# Machine-learning estimates for known or invented materials (not simulated directly)

Calculations on Zr5Mn5Te8O8 (P-6m2, no. 187) with ML-r2SCAN+rVV10 yield a density of 6.2 g/cm³. Calculations on CuAlCr4Se8 (F-43m, no. 216) with ML-r2SCAN+U and HSE06 yield a size of hydrostatic d of 0.0 pC/N. With ML-r2SCAN+rVV10, we obtain for Y4SnSbBi2 (P2/m, no. 10) a cohesive energy with spin-orbit coupling of 4.5 eV/atom. Calculations on Sr2CrSbO6 (I4/m, no. 87) with ML-r2SCAN+U shifted to the HSE06 gap yield a birefringence at long wavelengths of 0.011. With ML-r2SCAN+U, we obtain for RbBa2Ni2F11 (I4/mmm, no. 139) a magnetic moment of 0.00 μB per atom. With ML-r2SCAN+rVV10 shifted to the HSE06 gap, we obtain for B14H14ClN3O2 (P2_1, no. 4) an estimated onset above band gap of 0.07 eV. Calculations on ordered Ba1.5Sr0.5Co3As4Rh (P4/mmm, no. 123) with ML-r²SCAN yield an interband ε2 (0.75 eV) of 27. With ML-r2SCAN+rVV10, we obtain for a-Ta–Sb–Se (30 at.% Ta, 34 at.% Sb and 36 at.% Se) (remark: a learned potential made the glass) a mean bond length of 2.69 Å.